ML-r2SCAN gives non-crystalline Ge31As30Se14S25 (at.%) (remark: a learned potential made the glass) a static dielectric constant of 13.
ML-r2SCAN gives non-crystalline Ge12Sb16Se72 (at.%) (remark: a learned potential made the glass) a static dielectric constant of 14.
ML-r2SCAN gives non-crystalline (Ga2O3)0.478(Al2O3)0.261(SiO2)0.157(TiO2)0.104 (remark: a learned potential made the glass) a static dielectric constant of 10.
ML-r2SCAN predicts that amorphous Cu57Ba43 oxide (remark: a learned potential made the glass) has a static dielectric constant of 14.
ML-r2SCAN gives non-crystalline (GeO2)0.63(SiO2)0.18(MgO)0.13(ZnO)0.06 (remark: a learned potential made the glass) a static dielectric constant of 6.8.
ML-r2SCAN predicts that non-crystalline In39Ge7Se48S6 (at.%) (remark: a learned potential made the glass) has a static dielectric constant of 19.
ML-r2SCAN gives amorphous La63Y37 oxynitride with 13% N (remark: a learned potential made the glass) a static dielectric constant of 24.
ML-r2SCAN predicts that non-crystalline P0.49Mg0.34B0.17O0.82N0.67 (remark: a learned potential made the glass) has a static dielectric constant of 8.